Learned estimates of DFT results for known or invented materials (not first-principles results)

crystal  space group  case  functional  remark  transition level above valence band (+1/0) [eV]
magnesium mercury cadmium selenide MgHgCd2Se4  I-42m, No. 121  substitutional lanthanum impurity at the mercury site (La_Hg)  ML-r2SCAN+rVV10 with HSE06 band edges  further charges may be stable  1.61